Estimated by a model fitted to DFT

Task: estimate the ML-predicted r²SCAN+rVV10 result for Pm-3m VRh3(100) on P4/nmm ZrS(001).
Answer: work of separation W_sep 2.51 J m⁻²

Q: What does ML-predicted r²SCAN+rVV10 give for Ca (111) in contact with delafossite-structured PdCoO₂ (011̄2) (remark: this method has passed no lab check, and failed one on pairs that react)?
A: The work of separation W_sep is 2.64 J m⁻².

Q: What does ML-predicted r²SCAN+rVV10 give for Ia3̄ Y₂O₃ (110)/I4̄2d CuBS₂ (101)?
A: The work of separation W_sep is 1.23 J m⁻².

Task: estimate the ML-predicted r²SCAN+rVV10 result for Fm-3m Au(110) on P-6m2 WC(11-20).
Answer: work of separation W_sep 2.96 J m⁻²

Q: What does ML-predicted r²SCAN+rVV10 give for Fm3̄m TaN (100)/Pa3̄ RuTe₂ (100) (remark: this method failed a lab check: work of separation)?
A: The work of separation W_sep is 1.97 J m⁻².

Task: estimate the ML-predicted r²SCAN+rVV10 result for P2₁/m Ta₂Se₃ (101̄)/I4₁/amd Sn (110).
Answer: work of separation W_sep 0.48 J m⁻²

Task: estimate the ML-predicted r²SCAN+rVV10 result for Li(110) on VSi-ended V3Si(001) (A15 structure) (remark: this method has passed no lab check, and failed one on pairs that react).
Answer: work of separation W_sep 2.16 J m⁻²

Task: estimate the ML-predicted r²SCAN+rVV10 result for P6₃/mmc Re (101̄1)/Fm3̄m CdF₂ (110) (remark: this method failed a lab check: work of separation).
Answer: work of separation W_sep 1.58 J m⁻²